Machine-learning estimates, not calculations

At the estimated hybrid DFT (HSE06) level, the Be-Cu pair (Be(W)–Cu(i)) in 2H-WSe2 shows an Eb for (Be(W)–Cu(i))^2- from Be(W)^3- + Cu(i)^+ (energy cost of separating the pair) of 1.62 eV.
According to ML-predicted hybrid DFT (HSE06), Be on Al's site next to Be on Al's site in theta-Al2O3 [C2/m] has an Eb for EF at midgap (energy cost of separating the pair) of -0.59 eV.
At the ML-estimated hybrid DFT (HSE06) level, a defect pair of a vanadium substitutional on Si and a Zn substitutional on Si in 4H-SiC shows an Eb for (vanadium(Si)–Zn(Si))^0 from vanadium(Si)^+ + Zn(Si)^- (energy cost of separating the pair) of 0.8 eV.
According to surrogate hybrid DFT (HSE06), S on O's site next to interstitial H in HfZrO4 [Pc] (an ordered alloy) has an Eb for (S(O)–H(i))^+ from S(O)^0 + H(i)^+ (energy cost of separating the pair) of 0.28 eV.
According to estimated hybrid DFT (HSE06), the Br-Lu pair (Br(O)–Lu(Hf)) in zircon-type HfSiO4 has an Eb for EF at midgap (energy cost of separating the pair) of 0.56 eV.
According to estimated hybrid DFT (HSE06), the Fe-O pair (Fe(i)–O(i)) in monoclinic HfO2 has an Eb for EF at midgap (energy cost of separating the pair) of 1.17 eV.
According to estimated hybrid DFT (HSE06), the F-Li pair (F(i)–Li(i)) in GaN (gallium nitride) has an Eb for neutral defects (energy cost of separating the pair) of 3.43 eV.
At the ML-predicted hybrid DFT (HSE06) level, the Re-vacancy pair (Re(B)–V(N)) in h-BN shows an Eb for neutral defects (energy cost of separating the pair) of 4.85 eV.
According to ML-estimated hybrid DFT (HSE06), a defect pair of a Be substitutional on In and vanadium in an interstitial position in bixbyite In2O3 [Ia-3] has an Eb for (Be(In)–vanadium(i))^2+ from Be(In)^- + vanadium(i)^3+ (energy cost of separating the pair) of 2.54 eV.
At the surrogate hybrid DFT (HSE06) level, the As-Mn pair (As(Si)–Mn(i)) in Si shows an Eb for neutral defects (energy cost of separating the pair) of 0.36 eV.
According to surrogate hybrid DFT (HSE06), the Mg-Li pair (Mg(C)–Li(i)) in diamond (C) has an Eb for (Mg(C)–Li(i))^+ from Mg(C)^0 + Li(i)^+ (energy cost of separating the pair) of 2.72 eV.
At the ML-estimated hybrid DFT (HSE06) level, the N-W pair (N(O)–W(Ga)) in monoclinic InGaZnO4 (indium gallium zinc oxide) [P2/m] (an ordered alloy) shows an Eb for (N(O)–W(Ga))^+ from N(O)^- + W(Ga)^2+ (energy cost of separating the pair) of 1.49 eV.
At the surrogate hybrid DFT (HSE06) level, the Be-Hf pair (Be(Si)–Hf(Si)) in α-quartz SiO2 shows an Eb for (Be(Si)–Hf(Si))^+ from Be(Si)^+ + Hf(Si)^0 (energy cost of separating the pair) of 0.91 eV.
At the estimated hybrid DFT (HSE06) level, the La-Ta pair (La(Mo)–Ta(Mo)) in molybdenite (MoS2) [P63/mmc] shows an Eb for EF at midgap (energy cost of separating the pair) of -0.4 eV.
At the ML-hybrid DFT (HSE06) level, the Ga-Na pair (Ga(O)–Na(Cu)) in cubic Cu2O (copper oxide) [Pn-3m] shows an Eb for neutral defects (energy cost of separating the pair) of 0.25 eV.
At the ML-estimated hybrid DFT (HSE06) level, the As-Cr pair (As(N)–Cr(i)) in AlN (aluminum nitride) shows an Eb for (As(N)–Cr(i))^+ from As(N)^0 + Cr(i)^+ (energy cost of separating the pair) of 0.45 eV.
At the estimated hybrid DFT (HSE06) level, the C-Zn pair (C(Be)–Zn(Be)) in wurtzite BeO [P63mc] shows an Eb for EF at midgap (energy cost of separating the pair) of 0.38 eV.
According to ML-estimated hybrid DFT (HSE06), the In-N pair (In(Mg)–N(O)) in MgO (magnesium oxide) has an Eb for (In(Mg)–N(O))^0 from In(Mg)^+ + N(O)^- (energy cost of separating the pair) of 1 eV.
At the estimated hybrid DFT (HSE06) level, the Be-In pair (Be(Si)–In(Si)) in β-Si3N4 shows an Eb for EF at the VBM (energy cost of separating the pair) of 1.11 eV.
According to ML-predicted hybrid DFT (HSE06), the Ta-Fe pair (Ta(Sn)–Fe(i)) in rutile SnO2 has an Eb for (Ta(Sn)–Fe(i))^2+ from Ta(Sn)^+ + Fe(i)^+ (energy cost of separating the pair) of -0.31 eV.
According to surrogate hybrid DFT (HSE06), Cu on Ca's site next to Ti on Ca's site in CaF2 [Fm-3m] has an Eb for neutral defects (energy cost of separating the pair) of 3.6 eV.
According to estimated hybrid DFT (HSE06), P on As's site next to interstitial Li in zinc-blende AlAs [F-43m] has an Eb for EF at midgap (energy cost of separating the pair) of -0.02 eV.
At the ML-hybrid DFT (HSE06) level, La on Zr's site next to interstitial Na in monoclinic ZrO2 [P21/c] shows an Eb for (La(Zr)–Na(i))^0 from La(Zr)^- + Na(i)^+ (energy cost of separating the pair) of 0.35 eV.
At the ML-hybrid DFT (HSE06) level, the Ag-Si pair (Ag(Si)–Si(i)) in zinc-blende Si0.5Ge0.5 (an ordered alloy) shows an Eb for neutral defects (energy cost of separating the pair) of 1.76 eV.
According to ML-predicted hybrid DFT (HSE06), the C-Fe pair (C(O)–Fe(i)) in anatase TiO2 [I41/amd] has an Eb for (C(O)–Fe(i))^- from C(O)^2- + Fe(i)^+ (energy cost of separating the pair) of 0.59 eV.
According to ML-hybrid DFT (HSE06), the O-vacancy pair (O(Se)–V(Se)) in ZnSe (zinc selenide) has an Eb for neutral defects (energy cost of separating the pair) of 0.33 eV.
According to ML-predicted hybrid DFT (HSE06), the Ga-Li pair (Ga(i)–Li(i)) in β-Ga2O3 [C2/m] has an Eb for neutral defects (energy cost of separating the pair) of -0.02 eV.
According to ML-predicted hybrid DFT (HSE06), the Cd-In pair (Cd(Al)–In(La)) in rhombohedral LaAlO3 has an Eb for EF at the VBM (energy cost of separating the pair) of 0.29 eV.
According to surrogate hybrid DFT (HSE06), the Zn-O pair (Zn(Ga)–O(i)) in GaSb (gallium antimonide) has an Eb for (Zn(Ga)–O(i))^- from Zn(Ga)^- + O(i)^0 (energy cost of separating the pair) of 0.02 eV.
According to ML-predicted hybrid DFT (HSE06), the Fe-Ga pair (Fe(Zn)–Ga(Zn)) in cubic ZnS has an Eb for (Fe(Zn)–Ga(Zn))^- from Fe(Zn)^0 + Ga(Zn)^- (energy cost of separating the pair) of 0.19 eV.
At the surrogate hybrid DFT (HSE06) level, the vacancy-Ni pair (V(Ge)–Ni(i)) in Ge shows an Eb for (V(Ge)–Ni(i))^0 from V(Ge)^0 + Ni(i)^0 (energy cost of separating the pair) of 1.31 eV.